Machine-learning estimates for known or invented materials.

Within ML-DFT-HSE06, the (001) surface of Ba3As2O6 (space group P-1) (from the bulk band edges) is found to have a VBM depth below vacuum of 4.81 eV.
Within ML-DFT-r2SCAN, the (101) surface of Ho3BiO7 (space group P-1) (from the bulk band edges) (remark: 4f levels left out) is found to have a VBM depth below vacuum of 6.58 eV.
The (100) surface of CdLa₂O₄ (space group #91) (from the bulk band edges) was studied in ML-r2SCAN+U, where its VBM depth below vacuum equals 4.67 eV.
The (0001) surface of LiHoTe₂ (space group #166) (from the bulk band edges) was studied in ML-DFT-HSE06 (remark: 4f levels left out), where its VBM depth below vacuum equals 4.27 eV.
Within ML-DFT-r2SCAN, the (110) surface of Sr6SnO8 (space group Fm-3m) (from the bulk band edges) is found to have a VBM depth below vacuum of 3.73 eV.
Within ML-DFT-r2SCAN, the (001) surface of AcCuZr₂N₄ (space group #63) (from the bulk band edges) is found to have a VBM depth below vacuum of 3.04 eV.
The (001) surface of Y(NH3)Br3 (space group P-1) (from the bulk band edges) was studied in ML-DFT-HSE06, where its VBM depth below vacuum equals 7.52 eV.
Within ML-DFT-HSE06, the (010) surface of SnVO(CO₄) (space group #2) (from the bulk band edges) is found to have a VBM depth below vacuum of 6.23 eV.
Within ML-DFT-HSE06, the (102) surface of Zn₃CdS₄ (space group #121) (from the bulk band edges) is found to have a VBM depth below vacuum of 6.71 eV.
The (011) surface of tetrabromophosphonium tribromide (PBr₇) (space group #62) (from the bulk band edges) was studied in ML-r2SCAN+rVV10, where its VBM depth below vacuum equals 6.67 eV.
The (210) surface of Cu₃SiO₅ (space group #140) (from the bulk band edges) was studied in ML-DFT-HSE06, where its VBM depth below vacuum equals 7.32 eV.
The (10-1) surface of Rb₆Ho₂As₃PO₁₆ (space group #11) (from the bulk band edges) was studied in ML-DFT-r2SCAN (remark: 4f levels left out), where its VBM depth below vacuum equals 5.08 eV.
The (100) surface of edenharterite (TlPbAs₃S₆) (from the bulk band edges) was studied in ML-DFT-HSE06, where its VBM depth below vacuum equals 6.07 eV.
The (021) surface of SnTa₂O₆ (space group #5) (from the bulk band edges) was studied in ML-DFT-HSE06, where its VBM depth below vacuum equals 6.85 eV.
The (113) surface of Cr₂B₉P₁₃ (space group #38) (from the bulk band edges) was studied in ML-r2SCAN+rVV10, where its VBM depth below vacuum equals 5.18 eV.
The (10-12) surface of Fr₉Y₂Cr₈I₂₇Cl₁₂ (space group #194) (from the bulk band edges) was studied in ML-r2SCAN+U+rVV10, where its VBM depth below vacuum equals 5.86 eV.